Formula, Symmetry, Case, Functional, IP [eV]
Y₃LuGa₁₂O₂₄, No. 7, (010)-oriented surface, ML-r²SCAN, 6.4
ZnGaSbTe, No. 29, (010)-oriented surface, ML-r²SCAN, 4.9
Cr3Ni2Au5O20, P1, (1-10) surface, ML-r2SCAN+U, 7.4
Cu₂CdSiTe₃S, No. 8, (203̄)-oriented surface, ML-r2SCAN+rVV10, 5.1
SrMg2WN4, Pmn21, (310) surface, ML-r²SCAN, 3.6
HgMoO₄, No. 2, (010)-oriented surface, ML-r²SCAN, 7.6
TlAuS, No. 64, (001)-oriented surface, ML-r²SCAN, 4.4
Cd₂SiS₄, No. 121, (001)-oriented surface, ML-r²SCAN, 6.2
NaBaLaMoO6, F-43m, (100) surface, ML-r²SCAN, 4.7
KTlGeTe5S, P-1, (110) surface, ML-r²SCAN, 4.7
BaSr6Hf4Se16, C2/c, (10-1) surface, ML-r²SCAN, 4.8
ordered Mg₀.₅Zn₀.₅S, No. 33, (010)-oriented surface, ML-r2SCAN+rVV10, 6.6